Approximate values from a learned model (not calculations).

At the ML-GW (G0W0 from r2SCAN) level, AgZnGaS3 [Cm, no. 8] shows a predicted band gap of 2.13 eV.
According to ML-hybrid DFT (HSE06), Y3MoN4 [P2/c, no. 13] has a predicted band gap of 0.59 eV.
At the ML-hybrid DFT (HSE06) level, Bi7Ta3O18 [C2/m] shows a predicted band gap of 3.58 eV.
According to ML-hybrid DFT (HSE06), C6F10CdN4O8S2 [P21/c, no. 14] has a predicted band gap of 6.06 eV.
At the ML-GW (G0W0 from r2SCAN) level, ZnTeO4 [F-43m, no. 216] shows a predicted band gap of 5.55 eV.
According to ML-hybrid DFT (HSE06), BaCaCoF7 [P2/c, no. 13] has a predicted band gap of 4.20 eV.
At the ML-GW (G0W0 from r2SCAN) level, BiRuIrTeSeS [P21, no. 4] shows a predicted band gap of 0.73 eV.
According to ML-hybrid DFT (HSE06), La2GeH2 [P-3m1, no. 164] has a predicted band gap of 0.04 eV.
At the ML-hybrid DFT (HSE06) level, Lu3ScGe7PO24 [P1] shows a predicted band gap of 2.31 eV.
According to ML-DD-r2SCANH with spin-orbit coupling, CuAlSn2As4 [I-4] has a predicted band gap of 0.61 eV.
According to ML-hybrid DFT (HSE06), Ta2Ti3Al5Cr5O30 [P-1, no. 2] has a predicted band gap of 1.20 eV.
According to ML-hybrid DFT (HSE06), KNiPS4 [P-1, no. 2] has a predicted band gap of 2.69 eV.
At the ML-hybrid DFT (HSE06) level, Ag2SbTeSe4 [C2/c, no. 15] shows a predicted band gap of 0.00 eV.
According to ML-hybrid DFT (HSE06), EuSnSeF [P4/nmm, no. 129] has a predicted band gap of 0.23 eV.
According to ML-hybrid DFT (HSE06), BaMo2O4(AsO4)2 [P21/c, no. 14] has a predicted band gap of 4.42 eV.
According to ML-hybrid DFT (HSE06), K4HfSe4 [P42/nmc, no. 137] has a predicted band gap of 3.73 eV.
At the ML-hybrid DFT (HSE06) level, C5H4BrNO [Pna21, no. 33] shows a predicted band gap of 4.15 eV.
At the ML-hybrid DFT (HSE06) level, HfZr3Nb [P-1, no. 2] shows a predicted band gap of 0.00 eV.
At the ML-hybrid DFT (HSE06) level, BaLaCuO4 [I4mm] shows a predicted band gap of 1.74 eV.
According to ML-hybrid DFT (HSE06), Bi3AlTe4 [Pm, no. 6] has a predicted band gap of 0.11 eV.
According to ML-hybrid DFT (HSE06), AlCuSn2Ge4 [P4/nmm, no. 129] has a predicted band gap of 0.00 eV.
According to ML-hybrid DFT (HSE06), LaTiVO6 [Fmm2, no. 42] has a predicted band gap of 3.94 eV.
According to ML-hybrid DFT (HSE06), BiSi2Se6 [C2, no. 5] has a predicted band gap of 1.66 eV.
At the ML-GW (G0W0 from r2SCAN) level, KMg2Ag2 [P-3m1] shows a predicted band gap of 0.38 eV.